Output of a DFT surrogate for possibly hypothetical materials (not first-principles results)

Task: estimate the ML-r2SCAN+U result for Sr5V3O13 in P63/m, no. 176.
Answer: electron effective mass 18.3 m0

Q: What does ML-r2SCAN meta-GGA give for SrPd2Al in P63/mmc, no. 194?
A: The bulk modulus B_0 is 63 GPa.

Q: What does ML-RPBE give for a (011)-oriented surface of Ir2OsTe6 in Pnma, no. 62?
A: The ΔE_C (RPBE) is 3.39 eV.

Task: estimate the ML-r2SCAN meta-GGA result for the (31-2) surface of Sn2B2O7 in C2/m.
Answer: E_surf 0.97 J/m2

Task: estimate the ML model of a dielectric-dependent hybrid + spin-orbit coupling result for SrHf0.5Ti0.5O3/LaScO3 on LaGa0.5Sc0.5O3(001) (remark: this method failed a lab check).
Answer: barrier height for electrons going from SrHf0.5Ti0.5O3 to LaScO3 1.64 eV

Task: estimate the ML-r2SCAN meta-GGA result for glassy Al0.42Ca0.31Ba0.27O0.484N0.484 (remark: a learned potential made the glass).
Answer: static dielectric constant ε_0 14.6

Q: What does ML-r2SCAN+rVV10 give for F-43m GaAs(100) on P-6m2 ZrS(10-10) (remark: this method failed a lab check)?
A: The interface separation energy is 0.79 J/m2.

Q: What does ML-r2SCAN meta-GGA give for ordered Sr0.5Ca0.5Al2Ga2O7 in C2/c, no. 15?
A: The average lattice thermal conductivity κ_L at 300 K without isotope scattering (Boltzmann transport equation, r2SCAN) is 2.96 W/m-K.

Q: What does ML-HSE06 + spin-orbit coupling give for germanium/InxGa1−xP (x = 0.9375), pseudomorphic on InP(001) (remark: this method failed a lab check)?
A: The barrier height for holes going from Ge to In0.9375Ga0.0625P is 1.04 eV.

Q: What does ML-r2SCAN+rVV10 give for Mg4W3Mo2N10H2 in P63/mmc, no. 194?
A: The electron effective mass is 0.70 m0.

Q: What does ML-r2SCAN+rVV10 with HSE06 band edges give for N on O's site in PdSeO3 in C2/m (remark: further charges may be stable)?
A: The (0/-) level relative to the valence band maximum is 1.76 eV.

Task: estimate the ML-r2SCAN meta-GGA result for a neutral Fe vacancy in MnFeNi4Zn2 in P4/mmm (Fe-rich).
Answer: E_form 1.66 eV

Task: estimate the ML-r2SCAN+rVV10 result for K3TlPu2Te6 in P1.
Answer: hole effective mass 2.18 m0

Q: What does ML-r2SCAN+rVV10 give for glassy Ti11As6Se83 (remark: a learned potential made the glass)?
A: The modulus of elasticity is 15.6 GPa.

Task: estimate the ML-r2SCAN+U result for a (100)-oriented surface of SrNi2O4 in P21/m, no. 11.
Answer: VBM depth below vacuum 3.83 eV

Q: What does ML-r2SCAN with HSE06's shift give for glassy 41.2Y2O3-34.2Al2O3-24.6SiO2 (mol%) (remark: a learned potential made the glass; this method failed a lab check)?
A: The predicted Tauc-plot optical bandgap is 5.86 eV.

Task: estimate the ML-r2SCAN meta-GGA result for HfW on amorphous HfO2 with 7 O/nm² between them (remark: a learned potential made the glass; this method failed a lab check).
Answer: effective work function of the metal on the dielectric 3.69 eV

Task: estimate the ML-r2SCAN+rVV10 result for bilayer Ca2N (remark: this method failed a lab check).
Answer: separation work 0.504 J/m2

Task: estimate the ML-r2SCAN+rVV10 result for Al2B2I3F9 in P1.
Answer: heat of formation -2.74 eV/atom

Task: estimate the ML-r2SCANh result for Fr2ThMo3O12 in C2/c, no. 15.
Answer: static k value 10.0

Task: estimate the ML-r2SCAN+rVV10 result for an antimony(0001) coating on palladium silicide (0001) (remark: this method failed a lab check).
Answer: work of interfacial separation per unit area 1.24 J/m2

Task: estimate the ML-r2SCAN meta-GGA result for glassy 74B2O3-26La2O3 (mol%) (remark: a learned potential made the glass).
Answer: static dielectric constant ε_0 9.5

Task: estimate the ML-r2SCAN meta-GGA result for Sb2FeAu in P4/mmm.
Answer: predicted energy band gap 0.00 eV

Q: What does ML-HSE06 + spin-orbit coupling give for zinc oxide/AlxGa1−xN (x = 0.125), pseudomorphic on ZnO(10−10) (remark: this method failed a lab check)?
A: The barrier height for holes going from ZnO to Al0.125Ga0.875N is 0.07 eV.